Estimates, from a fitted model

Columns: ML-estimated bulk modulus [gigapascals]; ML-estimated melting temperature [kelvin]; ML-estimated shear modulus [gigapascals]; ML-estimated Debye characteristic temperature [K]
Ti$_2$AlC$_{0.2}$N$_{0.8}$ = 168 2284 118 719
Ho1.99Ni0.01O3 = 152 2706 67 391
PtNiTa = 236 1948 93 310
Br$_3$NbO = 16.1 581 9.8 154
CuGdO$_2$ = 118 2073 34.4 298
In(BrO3)3 = 24.7 603 15.0 231
C0.35Mn0.65 = 182 1682 109 553
Mn$_3$Ba$_4$S$_{10}$ = 44.8 1372 21.0 243
Cu$_9$Fe$_9$Se$_{16}$ = 47.2 1080 19.7 229
In$_3$Ga$_{12}$Sr$_2$Li$_3$O$_{26}$ = 120 1754 48.7 434
Li$_4$Si$_{24}$ = 87 1164 58 581
Fe$_{0.9}$Au$_{0.1}$S$_2$ = 113 1340 76 499
BaYbSi4N7 = 177 2424 111 628
Sr$_2$O$_4$Ge = 88 2056 43.7 401
SrFe2PN [Cmcm] = 100 1665 71 412
LaO$_2$ = 146 2513 61 412
Cs$_{0.581}$Rb$_{0.249}$Fe$_{1.72}$Se$_2$ = 21.6 1163 11.1 166
LuSi$_2$Ni = 133 1710 71 404
Fe$_4$Lu$_3$Cl$_3$O$_9$ = 93 1620 39.4 335
Sr$_4$B$_2$Te$_7$ = 26.3 1159 13.7 164
Ta$_{0.21}$W$_{0.79}$ = 289 3421 141 353
Sc$_{0.92}$In$_{0.08}$ = 59 1596 34.5 337
Os$_2$Cu$_2$O$_7$ = 182 1404 71 399
HfTi3Ge2C2 = 174 2333 106 514
PbReCu$_2$Ca$_5$O$_{11}$ = 104 1623 46.2 379
Ga$_2$Ru$_3$Zr$_5$ = 150 1719 61 327
Au$_4$FeY = 134 1369 39.4 200
In$_2$Te$_2$S = 26.5 1006 13.0 169
TaMnP0.9As0.1 = 198 1993 119 397
LaCd$_2$Ge$_2$ = 65 1225 32.5 250
RbP = 18.9 897 9.1 187
Lu$_6$Si$_4$O$_{17}$ [P2/c, #13] = 136 2256 66 425